Rough figures, taken from calculations and perturbed at random

{"compound": "baddeleyite-type hafnia", "system": "N–Al defect pair (NO–AlHf)", "method": "approximate hybrid DFT (HSE06)", "transition level below conduction band (+3/+2) [eV]": 4.2}
{"compound": "4H-SiC", "space_group": "P63mc", "system": "Cl on C's site next to Si on C's site", "method": "approximate hybrid DFT (HSE06)", "transition level above valence band (0/-1) [eV]": 2.84}